# Neural-network predictions for possibly hypothetical materials (not first-principles results)

When CuAu3(10-10) surface (P-3m1) is calculated with ML-DFT (r2SCAN), the surface energy γ is 1.0 J/m².
When Sn2TlSe3(01-11) surface (P-3m1) is calculated with ML-r2SCAN+rVV10, the surface energy γ is 0.3 J/m².
When two-layer Pt2PdS6 is calculated with ML-r2SCAN+rVV10 (remark: this method failed a lab check), the work of separation is 0.34 J/m².
When a Hg vacancy (V(Hg)) in ordered Hg0.5Zn0.5As2 (P1) is calculated with ML-hybrid DFT (HSE06) (remark: further charges may be stable), the (−/0) acceptor level above the valence band is 0.0 eV.
When the Ba0.5Ca0.5TiO3/SrSn0.25Ti0.75O3 heterojunction, pseudomorphic on SrZr0.5Ti0.5O3(001) is calculated with an ML model of a dielectric-dependent hybrid + spin-orbit coupling (remark: this method failed a lab check), the Ec(second layer) - Ec(first layer) is 0.2 eV.
When Ba3CaSe4 (Pm-3m) is calculated with ML-DD-r2SCANH with spin-orbit coupling, the estimated band gap is 3.2 eV.
We ran ML-r2SCAN+rVV10 on the interface between Au(111) and ZnAl2O4(001) (remark: this method failed a lab check) and found that its work of separation is 0.7 J/m².
We ran ML-DFT (r2SCAN) on Pt41Pd7Cu5Ga7 (P21) and found that its rigidity modulus is 66 GPa.
We ran ML-r2SCAN+rVV10 with HSE06 band edges on the CaO(100) [Fm-3m]/PbS(100) [Fm-3m] interface and found that its Ev(film) - Ev(substrate) is -1.8 eV.
We ran ML-r2SCAN+rVV10 with HSE06 band edges on a film of Pt(111) [Fm-3m] on SrAs(10-10) [P-62m] (remark: this method failed a lab check) and found that its n-SBH is 0.1 eV.
When amorphous silicon magnesium oxynitride (Mg/(Si+Mg) = 0.27, N/(N+O) = 0.39) is calculated with an ML model of a learned potential, the mass density ρm is 2.7 g cm⁻³.
We ran ML-HSE06 + spin-orbit coupling on the Al0.25Ga0.75As0.8125P0.1875/Al0.5Ga0.5As heterojunction, pseudomorphic on GaAs(001) (remark: this method failed a lab check) and found that its Ec(second layer) - Ec(first layer) is 0.1 eV.
We ran ML-r2SCAN+rVV10 on a-In0.45Sn0.27Mg0.17Hf0.11O1.605 (remark: a learned potential made the glass) and found that its formation energy is -2.2 eV per atom.
When BeSe (F-43m) is calculated with ML-DFT (r2SCAN), the clamped-ion permittivity ε∞ computed with the r2SCAN functional is 5.6.
When InVPt3 (Cmcm) is calculated with ML-hybrid DFT (HSE06), the estimated band gap is 0.0 eV.
We ran ML-DFT (r2SCAN) on KBa5SiAsO2 (Pmn21) and found that its high-frequency dielectric constant is 9.
When SrTiO3(100) [Pm-3m] with a K2PdCl4(100) [P4/mmm] overlayer, coincidence cell 2 is calculated with ML-r2SCAN+rVV10 (remark: this method failed a lab check), the work of separation is 0.4 J/m².
When the Ti(0001)/1L-arsenene contact is calculated with ML-r2SCAN+rVV10, the unrelaxed work of adhesion is 4.2 J/m².
When CsRbS2H2 (Pm) is calculated with ML-r2SCAN+rVV10, the mh* is 2.2 m_e.
When Al2U2Zr2S (I-42d) is calculated with ML-rev-vdW-DF2, the formation energy from the elements is -0.5 eV per atom.
We ran ML-hybrid DFT (HSE06) on Pt2Cu4SO7(110) surface (C2/c) (from the bulk band edges) and found that its valence band maximum below the vacuum level is 6.3 eV.
When amorphous Ge19Se71S5Te5 is calculated with ML-r2SCAN with HSE06's shift (remark: a learned potential made the glass; this method failed a lab check), the estimated Tauc gap energy ET is 1.6 eV.
When Pt4LiLa2Si3 (P-4m2) is calculated with ML-DFT (r2SCAN), the plasma frequency ωp is 4.0 eV.
We ran ML-DFT (r2SCAN) on a-Si0.66Y0.22Sr0.12O1.77 (remark: a learned potential made the glass) and found that its estimated band gap including tail states is 4.6 eV.
We ran ML-r2SCAN+rVV10 on amorphous Sn82In14Si4 oxide (remark: a learned potential made the glass) and found that its formation energy is -1.8 eV per atom.
We ran ML-DFT (r2SCAN) on Cr2Pd3La(11-21) surface (P6/mmm) and found that its surface energy γ is 1.4 J/m².
When DyHO(001) surface (P41212) is calculated with ML-DFT (r2SCAN) (remark: 4f levels left out), the valence band maximum below the vacuum level is 5.8 eV.
When Au3Ga on amorphous HfO2 with 4.5 O/nm² between them is calculated with ML-DFT (r2SCAN) (remark: a learned potential made the glass; this method failed a lab check), the effective work function is 5.3 eV.
We ran ML-r2SCAN+rVV10 on amorphous Ge13Se70Ba17 (remark: a learned potential made the glass) and found that its Young's modulus of elasticity is 19 GPa.
We ran ML-r2SCAN+rVV10 on the Cd(10-10)/1L-ZrSe2 contact and found that its unrelaxed work of adhesion is 0.5 J/m².
We ran ML-DFT (r2SCAN) on AuPtIrTa (I-4m2) and found that its plasma frequency ωp is 5.1 eV.
When RbDyO2(0001) [R-3m] with a ScN(100) [Fm-3m] overlayer is calculated with ML-r2SCAN+rVV10 (remark: this method failed a lab check), the work of separation is 0.3 J/m².